Surrogate-model predictions

compound; symmetry; case; functional; remark; result
HfZrO4; Pc; beryllium–aluminum complex (BeHf–AlZr), ordered alloy phase; surrogate HSE; shallow levels aren't counted; transition level above valence band (-1/-3) 1.74 eV
monoclinic HfO2; P21/c; In on Hf's site next to La on Hf's site; surrogate HSE; -; binding energy (positive if they attract) (between neutral defects) 1.25 eV
ceria (CeO2); Fm-3m; carbon–antimony complex (C_i–Sb_Ce); ML-predicted HSE; shallow levels aren't counted; transition level above valence band (+1/-1) 2.83 eV
AlN; -; interstitial boron diffusion, singly positive; ML-predicted r²SCAN; -; migration barrier 1.3 eV
2H-MoS2; -; potassium–fluorine complex (KMo–FS); surrogate HSE; shallow levels aren't counted; transition level above valence band (0/-1) 0.44 eV
α-Al2O3; -; vacancy–tellurium complex (VO–TeO); ML-HSE; shallow levels aren't counted; transition level above valence band (+4/+3) 0.9 eV
ZnSe; -; lithium–zirconium complex (Li_i–Zr_Zn); ML-predicted HSE; -; binding energy (positive if they attract) (Zr_Zn(+2) + Li_i(+1) → Zr_Zn–Li_i(+3)) -0.72 eV
4H-SiC; P63mc; Cl on C's site next to Sc on Si's site; ML-predicted HSE; -; binding energy (positive if they attract) (Fermi level at the valence band's top) 1.81 eV
LaAlO3; R-3c; Bi migration by the interstitial mechanism, rhombohedral, charge +1; surrogate r²SCAN; -; migration barrier 1.05 eV
C; Fd-3m; hydrogen–phosphorus complex (H_i–P_C); surrogate HSE; shallow levels aren't counted; transition level above valence band (+2/+1) 0.53 eV
beta-Si3N4; P63/m; oxygen–sodium complex (ON–NaSi); estimated HSE; -; binding energy (positive if they attract) (between neutral defects) 5.52 eV
low quartz (SiO2); -; sodium–boron complex (NaSi–BSi); ML-estimated HSE; shallow levels aren't counted; transition level above valence band (0/-1) 2.25 eV
monoclinic ZrO2; P21/c; copper–carbon complex (Cu_i–C_O); estimated HSE; -; binding energy (positive if they attract) (C_O(-1) + Cu_i(+1) → C_O–Cu_i(0)) 1.6 eV
hexagonal La2O3; P-3m1; F on O's site next to interstitial Ni; ML-predicted HSE; -; binding energy (positive if they attract) (F_O(+1) + Ni_i(0) → F_O–Ni_i(+1)) 0.16 eV
Si; -; copper–selenium complex (Cu_i–Se_Si); estimated HSE; -; binding energy (positive if they attract) (Se_Si(+1) + Cu_i(+1) → Se_Si–Cu_i(+2)) -0.14 eV
Ge; -; carbon–tellurium complex (C_i–Te_Ge); ML-HSE; shallow levels aren't counted; transition level below conduction band (+1/0) 0.28 eV
MgO; -; hydrogen–indium complex (H_i–In_Mg); ML-HSE; -; binding energy (positive if they attract) (between neutral defects) 2.77 eV
sinoite (Si2N2O); -; silicon–lutetium complex (Si_i–Lu_Si); estimated HSE; -; binding energy (positive if they attract) (Lu_Si(-1) + Si_i(0) → Lu_Si–Si_i(-1)) 0.89 eV
β-Ga2O3; -; nitrogen–carbon complex (NO–CGa); estimated HSE; -; binding energy (positive if they attract) (C_Ga(+1) + N_O(+3) → C_Ga–N_O(+4)) 1.48 eV
wurtzite ZnO; P63mc; Al on Zn's site next to interstitial Be; ML-estimated HSE; shallow levels aren't counted; transition level above valence band (+3/+1) 2.43 eV
wurtzite BeO; P63mc; Ga on Be's site next to interstitial Co; ML-HSE; shallow levels aren't counted; transition level above valence band (+3/+2) 2.89 eV
zircon-type HfSiO4; -; selenium–scandium complex (SeO–ScSi); surrogate HSE; -; binding energy (positive if they attract) (Sc_Si(+1) + Se_O(+4) → Sc_Si–Se_O(+5)) 3.04 eV
cubic In2O3; -; chlorine–vacancy complex (Cl_i–Vac_In); surrogate HSE; shallow levels aren't counted; transition level above valence band (+1/-2) 1.79 eV
GaSb; -; interstitial germanium diffusion, doubly positive; surrogate HSE; -; migration barrier 1.16 eV
GaAs; -; selenium–silver complex (SeAs–AgGa); ML-estimated HSE; shallow levels aren't counted; transition level above valence band (0/-1) 0.29 eV
GaN; -; nitrogen–tungsten complex (N_i–W_Ga); estimated HSE; shallow levels aren't counted; transition level above valence band (+1/0) 2.39 eV
ZrN; Fm-3m; diffusion of the Mg_N-Vac_N complex, rock-salt; ML-estimated r²SCAN; -; migration barrier 3.79 eV
CdTe; -; iodine–gallium complex (ITe–GaCd); estimated HSE; -; binding energy (positive if they attract) (Ga_Cd(+1) + I_Te(+1) + 2 e⁻ → Ga_Cd–I_Te(0)) -0.13 eV
cuprite Cu2O; -; B on Cu's site next to interstitial Cl; ML-estimated HSE; -; binding energy (positive if they attract) (B_Cu(0) + Cl_i(-1) → B_Cu–Cl_i(-1)) 0.77 eV
rutile TiO2; P42/mnm; chlorine–carbon complex (Cl_i–C_O); ML-predicted HSE; -; binding energy (positive if they attract) (C_O(-2) + Cl_i(0) → C_O–Cl_i(-2)) 0.31 eV
fluorite CaF2; -; phosphorus–chlorine complex (PCa–ClF); surrogate HSE; shallow levels aren't counted; transition level below conduction band (+4/+3) 9.16 eV
alpha-quartz GeO2; -; silicon–selenium complex (SiGe–SeO); ML-HSE; shallow levels aren't counted; transition level above valence band (+2/+1) 0.99 eV